Machine-learning estimates, not calculations

estimated r2SCAN+rVV10 gives Pmmn Cu3Al(021) on Fm-3m LaH2(111) a work of separation per unit area of 1.9 J/m^2. estimated r2SCAN+rVV10 predicts that the trigonal Nd₂O₂Se(011̄1)/cubic ZnS(110) interface has a work of separation per unit area of 0.71 J/m^2. estimated r2SCAN+rVV10 predicts that the tetragonal IrO₂(101)/tetragonal WSi₂(110) interface has a work of separation per unit area of 3.51 J/m^2. estimated r2SCAN+rVV10 gives the cubic BeSe(110)/rhombohedral Sr₂NI(101̄4) interface a work of separation per unit area of 0.41 J/m^2. estimated r2SCAN+rVV10 gives the cubic Ni(100)/tetragonal CuInTe₂(001) interface (remark: this method failed a lab check: work of separation) a work of separation per unit area of 2.26 J/m^2. estimated r2SCAN+rVV10 gives the tetragonal Hf₅Te₄(110)/rhombohedral NaTlO₂(101̄4) interface (remark: this method failed a lab check: work of separation) a work of separation per unit area of 1.78 J/m^2. estimated r2SCAN+rVV10 gives the rhombohedral Pt₃Te₄(0001)/orthorhombic BaCu₂S₂(101) interface (remark: this method failed a lab check: work of separation) a work of separation per unit area of 0.54 J/m^2. estimated r2SCAN+rVV10 gives the tetragonal TiAl₃(001)/tetragonal FePd(101) interface a work of separation per unit area of 3.73 J/m^2. estimated r2SCAN+rVV10 predicts that the cubic ErMg(111)/monoclinic Nb₂Se(001) interface has a work of separation per unit area of 1.9 J/m^2. estimated r2SCAN+rVV10 gives the tetragonal SeO₂(100)/orthorhombic SrCO₃(100) interface a work of separation per unit area of 0.68 J/m^2. estimated r2SCAN+rVV10 predicts that the tetragonal Ba₄As₂O(101)/cubic C(111) interface has a work of separation per unit area of 1.6 J/m^2. estimated r2SCAN+rVV10 predicts that the hexagonal WC(101̄0)/orthorhombic BaPd(010) interface has a work of separation per unit area of 1.97 J/m^2. estimated r2SCAN+rVV10 gives the cubic Cu(110)/orthorhombic PtF₄(110) interface (remark: this method failed a lab check: work of separation) a work of separation per unit area of 2.45 J/m^2. estimated r2SCAN+rVV10 gives the cubic YbPd(111)/cubic RuAl(110) interface a work of separation per unit area of 2.96 J/m^2. estimated r2SCAN+rVV10 gives Pnma Ru2Si(001) on Pmc21 AlInN2(010) [wurtzite (10-10)] (remark: this method failed a lab check: work of separation) a work of separation per unit area of 2.52 J/m^2. estimated r2SCAN+rVV10 predicts that the rhombohedral KPrTe₂(101̄4)/cubic NaF(100) interface has a work of separation per unit area of 0.33 J/m^2. estimated r2SCAN+rVV10 gives the orthorhombic BaZnOS(010)/SnSe(010) [Cmcm] interface a work of separation per unit area of 0.37 J/m^2. estimated r2SCAN+rVV10 predicts that the orthorhombic InGaN₂(100) [wurtzite (11-20)]/monoclinic Ga₂O₃(100) interface has a work of separation per unit area of 0.73 J/m^2. estimated r2SCAN+rVV10 gives I4/mcm Co2B(101) on P63/mmc Cr2AlC(0001) a work of separation per unit area of 5.49 J/m^2. estimated r2SCAN+rVV10 predicts that the cubic YMg(100)/orthorhombic Cu₂GeTe₃(101) interface has a work of separation per unit area of 2.83 J/m^2. estimated r2SCAN+rVV10 gives the cubic Si(100)/tetragonal BaWO₄(001) interface a work of separation per unit area of 0.82 J/m^2. estimated r2SCAN+rVV10 gives the orthorhombic Cr₃C(001)/rhombohedral Pt₂Te₃(0001) interface a work of separation per unit area of 2.32 J/m^2. estimated r2SCAN+rVV10 gives Sr(001) on a Nb₂O₅(100) substrate (remark: this method failed a lab check: a work of adhesion's change between two substrates) an interface separation energy of 1.86 J/m^2. estimated r2SCAN+rVV10 predicts that the cubic NdCd(100)/cubic Na(100) interface has a work of separation per unit area of 0.82 J/m^2. estimated r2SCAN+rVV10 predicts that Ce(111) on a TaB(101) substrate (remark: this method has passed no lab check, and failed one on pairs that react) has an interface separation energy of 3.54 J/m^2. estimated r2SCAN+rVV10 gives La(111) on a VB(111) substrate (remark: this method has passed no lab check, and failed one on pairs that react) an interface separation energy of 3.01 J/m^2. estimated r2SCAN+rVV10 gives the tetragonal TiGa₃(101)/cubic SrF₂(110) interface (remark: this method failed a lab check: work of separation) a work of separation per unit area of 0.38 J/m^2. estimated r2SCAN+rVV10 predicts that the tetragonal TaNi₂(001)/cubic Rb₂Se(110) interface (remark: this method failed a lab check: work of separation) has a work of separation per unit area of 1.04 J/m^2. estimated r2SCAN+rVV10 gives Zr(0001) on a N-terminated MoN(112̄0) substrate (remark: this method has passed no lab check, and failed one on pairs that react) an interface separation energy of 4.43 J/m^2. estimated r2SCAN+rVV10 gives the rhombohedral CdCl₂(0001)/cubic ScPdSb(100) interface a work of separation per unit area of 0.4 J/m^2. estimated r2SCAN+rVV10 gives Y(0001) on a BaSO₄(100) substrate (remark: this method failed a lab check: a work of adhesion's change between two substrates) an interface separation energy of 1.17 J/m^2. estimated r2SCAN+rVV10 predicts that P-3m1 Co2AlSi2(11-20) on P21/c La2SiO5(010) (remark: this method failed a lab check: work of separation) has a work of separation per unit area of 1.07 J/m^2.